{"compound": "monoclinic BaVBiAsO8 (010) surface", "space_group": "C2/c, #15", "method": "ML-r2SCAN+rVV10", "ionization energy [eV]": 6.37}
{"compound": "Na5ThF9", "space_group": "Cmc21", "system": "(023) surface", "method": "ML-r2SCAN+rVV10", "surface energy [J/m2]": 0.57}
{"compound": "orthorhombic KTaIn2O6", "space_group": "Pmn2_1, #31", "method": "ML-HSE06", "estimated band gap [eV]": 4.09}
{"compound": "rhombohedral HgIn4As4Se", "space_group": "R3m, #160", "system": "iron atom occupying an indium lattice site, in the growth that favours it most", "method": "ML-r2SCAN+rVV10 with HSE06 band edges", "remark": "further charges may be stable", "formation energy with Fermi level in mid gap [eV]": 1.33}